Estimated by a model fitted to DFT

Compound	Space group	Case	Method	Remark	Result
rutile GeO2	P42/mnm	Ga in place of one Ge atom next to Te substituting for O	surrogate HSE06	shallow levels aren't counted	E(+4/+3) − E_VBM 0.1 eV
zinc-blende GaAs	-	interstitial As adjacent to Sc occupying one Ga site	surrogate HSE06	shallow levels aren't counted	(+1/0) level measured from the valence band maximum 0.74 eV
wurtzite BeO	-	1NN complex of the Ag-on-Be substitution with an extra K atom between lattice sites	ML-predicted HSE06	shallow levels aren't counted	+2/+1 charge-state transition energy above the VBM 0.28 eV
monoclinic ZrO2	-	nearest-neighbor pair of a N atom occupying an O site and an In_Zr substitution	surrogate HSE06	shallow levels aren't counted	energy of the +2/+1 transition above the valence band top 1.82 eV